The following values are all machine-learning estimates of the named functional's results, rather than calculations or measurements. Some random noise has been added.

[ML-predicted r2SCAN] The segregation energy (negative when the best interface site is more stable than a site inside the semiconductor) for Fe at an interstitial site located at the Si(001)/Ta2C boundary (remark: an idealized interface) is -2.8 eV.
For the Cu adatom next to an extra C atom on the monolayer in ML MoSe2, the complex binding energy (sum of the two neutral formation energies minus that of the neutral pair) at the ML-predicted HSE06 level of theory is about 1.8 eV.
For Br on O's site next to C on O's site in rhombohedral LaAlO3 (R-3c), the ML-predicted HSE06 binding energy (neutral pair from neutral constituents, positive = bound) is 3.92 eV.
The ML-predicted r2SCAN value of the segregation energy (best interface site versus semiconductor bulk, negative values favour pile-up) for one Ga atom in place of a host Ge atom sitting between the ZrGe film and the Ge(111) surface (remark: an idealized interface) is about -0.7 eV.
Within ML-predicted r2SCAN, the relaxed work of adhesion for the Cd(0001)/tetragonal zirconia-type ZrO2(101) interface after the addition of an amount of O equivalent to 1 ML (remark: not checked against measurements) comes to 0.02 J/m^2.
At the ML-predicted r2SCAN level, the work of adhesion (energy per area to part the interface into relaxed surfaces, leaving the impurity where the energy is lower) for the Ir(001)/Y2O3(110) stack with 5.1 atoms of Zr per square nanometre between the layers (remark: not checked against measurements) is 2.6 J/m^2.
ML-predicted HSE06 E_b for neutral defects (energy released on pairing) for a pair made of a zinc monovacancy and a fluorine interstitial defect in zinc-blende ZnTe: 0.8 eV.
For the complex formed by interstitial Cl and interstitial vanadium in zinc-blende indium(III) phosphide (F-43m), the pair binding energy (positive = bound) for neutral pair from neutral constituents at the ML-predicted HSE06 level of theory is about 1.2 eV.
ML-predicted HSE06 predicts the binding energy (neutral pair from neutral constituents, isolated defects minus complex) for the gold-copper pair (AuSi–CuSi) in Si to be 1.2 eV.
Within the ML-predicted r2SCAN approximation, the segregation energy for Ga occupying one Si site located at the SiGe(001)/Na boundary (remark: an idealized interface) takes the value -0.46 eV.
[ML-predicted HSE06] The E_bind (neutral defects, positive means attraction) for vanadium in an interstitial position adjacent to an O-site vacancy in bixbyite indium oxide (Ia3̄) is 0.42 eV.
According to ML-predicted r2SCAN, the bulk-to-interface transfer energy (dopant energy at the best interface site minus that in the semiconductor) for an interface between a-Ta0.6Si0.4O2.3 and Si(001) containing one Sn atom in place of a host Si atom (remark: an idealized interface; a learned potential made the glass) equals -0.43 eV.
Note that the ML-predicted r²SCAN+rVV10 interfacial work of separation (both surfaces relaxed, impurity retained by the one that binds it more strongly) for SrO-ended SrTiO3(001) coated with W(110), with 1.2e15 Mn atoms per square centimetre at the boundary (remark: this method failed a lab check: a work of adhesion's change between two substrates) is about 1.77 J/m^2.
Note that the ML-predicted r2SCAN solute segregation energy (energy with the dopant at its preferred interface site less that with it in the semiconductor) for the Zr_i defect at an interface site in the a-Al2Ti2O7/Si(001) stack (remark: an idealized interface; a learned potential made the glass) is -1.17 eV.
The table lists the ML-predicted r2SCAN relaxed work of adhesion for the NiAl(110)/Si-ended Ti3SiC2(0001) interface with 2.2 atoms of Al per square nanometre (remark: not checked against measurements) as 2.3 J/m^2.
